Surrogate-model predictions

Compound & Theory & Remark & Result \\
\hline
HoRh(110)/YH2(110) stack & ML-predicted r2SCAN+rVV10 & - & interface separation energy 1.91 J/m2 \\
RuAl(110)/Ni3Sn4(100) stack & ML-predicted r2SCAN+rVV10 & - & interface separation energy 3.21 J/m2 \\
ThN(100)/Ta2Te3(20-1) stack & ML-predicted r2SCAN+rVV10 & - & interface separation energy 1.3 J/m2 \\
Sn(100)/RuO2(101) stack & ML-predicted r2SCAN+rVV10 & - & interface separation energy 1.3 J/m2 \\
Sr(001) on PbWO4(001) & ML-predicted r2SCAN+rVV10 & this method failed a lab check: a work of adhesion's change between two substrates & work of interfacial separation per unit area 1.09 J/m2 \\
La3TaO7(001)/SrTa2O6(100) stack & ML-predicted r2SCAN+rVV10 & - & interface separation energy 1.35 J/m2 \\
Pnma TiSi(110) on I4/mmm Na2HgO2(001) & ML-predicted r2SCAN+rVV10 & this method failed a lab check: work of separation & interface separation energy 0.98 J/m2 \\
P-3m1 MgBe2N2(0001) on I-42d MgSiAs2(100) & ML-predicted r2SCAN+rVV10 & - & interface separation energy 1.03 J/m2 \\